Machine-learning estimates, not calculations

Calculations on Pd atom at an interstitial site in the +1 charge state in ZnS [F-43m] (zinc-blende) with ML-predicted r2SCAN yield a migration enthalpy of 0.33 eV.
Calculations on the interstitial Mn atom in the +3 charge state in 3C-SiC with ML-predicted r2SCAN yield a migration barrier of 3.3 eV.
With ML-predicted HSE06, we obtain for Mg on Zn's site next to Ti on Zn's site in zincite (ZnO) an energy released by the reaction Mg_Zn(0) + Ti_Zn(+1) → Mg_Zn–Ti_Zn(+1) of -0.01 eV.
Calculations on a vacancy left by a missing Ge atom and substitutional Bi on the Ge site on neighbouring sites in germanium with ML-HSE06 yield a complex binding energy with E_F at mid-gap of 1.48 eV.